Estimated by a model fitted to DFT

| formula | space group | system | method | remark | result |
|---|---|---|---|---|---|
| beta-Ga2O3 | C2/m, #12 | fluorine interstitial paired with a potassium atom occupying a gallium lattice site | ML-HSE06 hybrid DFT | - | pairing energy (E_F = E_v + E_g/2, isolated defects minus complex) 0.38 eV |
| β-Si3N4 | P63/m, #176 | vanadium interstitial paired with a tin atom occupying a silicon lattice site | ML-HSE06 hybrid DFT | - | pairing energy (Sn_{Si}⁰ + vanadium_{i}²⁺ → (Sn_{Si}-vanadium_{i})²⁺, isolated defects minus complex) 0.18 eV |
| GaN | - | gallium vacancy paired with a silver atom occupying a gallium lattice site | estimated HSE06 hybrid DFT | - | pairing energy (neutral defects, isolated defects minus complex) 1.8 eV |
| C | Fd-3m, #227 | substitutional niobium dopant paired with a substitutional nitrogen dopant | ML-predicted HSE06 hybrid DFT | shallow levels aren't counted | (0/-) CTL above the VBM 4.69 eV |
| monoclinic ZrO2 | P21/c, #14 | copper interstitial paired with a lanthanum atom occupying a zirconium lattice site | ML-predicted HSE06 hybrid DFT | - | pairing energy (neutral defects, isolated defects minus complex) 4.4 eV |
| 4H-SiC | - | nitrogen interstitial paired with a chlorine atom occupying a carbon lattice site | ML-predicted HSE06 hybrid DFT | - | pairing energy (Cl_{C}⁺ + N_{i}⁻ → (Cl_{C}-N_{i})⁰, isolated defects minus complex) 1.77 eV |
| α-Al2O3 | R-3c, #167 | oxygen vacancy paired with an iodine atom occupying an oxygen lattice site | ML-HSE06 hybrid DFT | - | pairing energy (neutral defects, isolated defects minus complex) 2.1 eV |
| AlAs | - | Sb_{i} diffusion, q = 0 | surrogate r2SCAN meta-GGA | - | migration barrier 0.91 eV |